Estimated by a model fitted to DFT

According to ML-predicted r²SCAN, vacancy-assisted diffusion of substitutional C on O sites in garnet Y₃Al₅O₁₂ (Ia3̄d, No. 230) (charge state 0) has a migration barrier of 1.87 eV.